Estimates, from a fitted model

# ML-estimated refractive index; ML-estimated enthalpy of formation ΔH_f [eV/atom]; ML-estimated band-gap energy [eV]; ML-estimated dielectric constant
InBi2BrO4: 2.4 -1.5 2.33 23.8
Ca0.35Sr0.33Cd0.3072Mg0.0128F2: 1.5 -3.6 7.98 8.4
LiTlO2: 2.4 -1.3 2.40 17.3
K3LiS2O8: 1.5 -2.1 7.88 6.4
BaAlSiO4(OH): 1.7 -3.0 6.84 8.9
Rb7Pd3Cl19: 2.0 -1.4 1.91 6.2
Mg2.8Fe0.2P2O8: 1.6 -2.9 4.52 6.0
HEu(WO4)2: 2.0 -2.5 3.94 12.3
ZnP: 3.6 -0.30 1.25 18.0
Sc2Pt6O5F8: 2.4 -1.8 1.57 10.7
Sr2MgH4P2O10: 1.6 -2.5 7.45 8.5
Rb2TiF6 [P-3m1]: 1.5 -3.4 5.97 7.0
Al2SIBrO8 [Cc]: 1.7 -1.9 4.57 6.4
Lu2Se0.16SO1.84: 2.3 -3.5 4.21 13.5
InGaB2Sb4: 4.1 0.09 0.64 16.1
K6S2BrO8F: 1.5 -2.2 6.54 6.1